# Machine-learning estimates for possibly hypothetical materials

1. monoclinic MnBa3F10 in C2/m, no. 12: ML-r2SCAN+U elastic modulus 54 GPa
2. tetragonal ZrCuBi2 in P4/nmm, no. 129: ML-r2SCAN elastic modulus 77 GPa